# ML estimates for real and hypothetical materials (not first-principles results)

ML-r²SCAN+rVV10 run on Ta4AlC2S in P-6m2, hexagonal finished: estimated band gap = 0.00 eV
ML-r²SCAN+U run on silver nickel chloride (Ag2NiCl4) in Cmmm, orthorhombic finished: estimated band gap = 2.01 eV
ML-r²SCAN run on Ca5GaGe2 in I4/mcm finished: estimated band gap = 0.00 eV
ML-r²SCAN run on Sr2Zr6B3IrAuC4 in P4/mmm, tetragonal finished: estimated band gap = 0.00 eV
ML-r²SCAN+rVV10 run on PtAgBi intermetallic in Fmm2, orthorhombic finished: estimated band gap = 0.00 eV
ML-r²SCAN run on Y15AgIr6Pd2 in I4/mcm finished: estimated band gap = 0.00 eV
ML-r²SCAN run on strontium tin ruthenium oxide (Sr2SnRuO6) in Fm-3m, cubic finished: estimated band gap = 0.00 eV
ML-r²SCAN+rVV10 run on Cu4BeZnSn2S8 in C2, monoclinic finished: estimated band gap = 0.51 eV